Surrogate-model predictions

Crystal & Theory & Remark & Result \\
\hline
Fe$_{3}$O$_{4}$(110) grown on LaRh(010) & surrogate r²SCAN+rVV10 & - & separation work 2.14 J/m^2 \\
CoSi$_{2}$(111) grown on MgPdF$_{6}$(0001) & surrogate r²SCAN+rVV10 & this method failed a lab check: work of separation & separation work 3.69 J/m^2 \\
B$_{13}$C$_{2}$(0001) grown on V$_{2}$GaC(0001) & surrogate r²SCAN+rVV10 & - & separation work 5.45 J/m^2 \\
CoSn(0001) grown on Pt$_{2}$B(10$\bar{1}$0) & surrogate r²SCAN+rVV10 & - & separation work 3.92 J/m^2 \\
YSi(010) grown on TiSi$_{2}$(001) [Cmcm] & surrogate r²SCAN+rVV10 & - & separation work 1.93 J/m^2 \\
CsBr(110) grown on TiS$_{3}$(10$\bar{1}$) & surrogate r²SCAN+rVV10 & - & separation work 0.28 J/m^2 \\
Pm-3n Mo3Ge(100) on I4/mcm AgAuF4(100) & surrogate r²SCAN+rVV10 & this method failed a lab check: work of separation & separation work 4.25 J/m^2 \\
Ta(110)/PtCoO$_{2}$(11$\bar{2}$0) (delafossite type) & surrogate r²SCAN+rVV10 & this method has passed no lab check, and failed one on pairs that react & ideal work of separation (W$_{sep}$) 4.36 J/m^2 \\
Cmce BaB2Se6(001) on Pnma SrSnO3(001) & surrogate r²SCAN+rVV10 & - & separation work 0.55 J/m^2 \\
TaGe$_{2}$(0001) grown on HfPdSn(110) & surrogate r²SCAN+rVV10 & this method failed a lab check: work of separation & separation work 2.87 J/m^2 \\
Mo$_{3}$Si(111) grown on BaSiF$_{6}$(11$\bar{2}$0) & surrogate r²SCAN+rVV10 & this method failed a lab check: work of separation & separation work 0.55 J/m^2 \\
Fe(110)/SnO2-terminated BaSnO$_{3}$(001) (cubic perovskite type) & surrogate r²SCAN+rVV10 & this method failed a lab check: a work of adhesion's change between two substrates & ideal work of separation (W$_{sep}$) 2.36 J/m^2 \\
Bi$_{2}$GeO$_{5}$(100) grown on ZnGa$_{2}$Se$_{4}$(100) & surrogate r²SCAN+rVV10 & - & separation work 0.42 J/m^2 \\
ScAlO$_{3}$(110) grown on Na$_{2}$Te(111) & surrogate r²SCAN+rVV10 & - & separation work 1.01 J/m^2 \\
NiSb(10$\bar{1}$0) grown on Ca(100) & surrogate r²SCAN+rVV10 & - & separation work 2.13 J/m^2 \\
I41/amd LuPO4(110) on R-3 ZnSnF6(01-12) & surrogate r²SCAN+rVV10 & - & separation work 0.8 J/m^2 \\